Surrogate-model predictions

Within ML-estimated r2SCAN+rVV10, the Ru(0001)/Pd(110) interface is found to have a W<sub>sep</sub> of 4 J m-2.

the tetragonal PbTiO<sub>3</sub>(100)/monoclinic Al<sub>2</sub>O<sub>3</sub>(100) interface was studied in ML-estimated r2SCAN+rVV10, where its W<sub>sep</sub> equals 2 J m-2.

Within ML-estimated r2SCAN+rVV10, the tetragonal MoO<sub>2</sub>(101)/NbIr<sub>3</sub>(111) interface is found to have a W<sub>sep</sub> of 3.4 J m-2.

Within ML-estimated r2SCAN+rVV10, the NdMg<sub>2</sub>(111)/Ni(111) interface is found to have a W<sub>sep</sub> of 3.2 J m-2.

the Nb<sub>5</sub>B<sub>6</sub>(010)/Sm<sub>2</sub>O<sub>2</sub>Te(101) interface was studied in ML-estimated r2SCAN+rVV10 (remark: this method failed a lab check: work of separation), where its W<sub>sep</sub> equals 2.1 J m-2.

the TlBiS<sub>2</sub>(0001)/Rb<sub>2</sub>O(111) interface was studied in ML-estimated r2SCAN+rVV10, where its W<sub>sep</sub> equals 0.6 J m-2.

Within ML-estimated r2SCAN+rVV10, Fm-3m Co2MnSi(211) on Fm-3m NaCl(100) (remark: this method failed a lab check: work of separation) is found to have a W<sub>sep</sub> of 0.5 J m-2.

Within ML-estimated r2SCAN+rVV10, the HoTl(100)/GaSb(100) interface (remark: this method failed a lab check: work of separation) is found to have a W<sub>sep</sub> of 2.3 J m-2.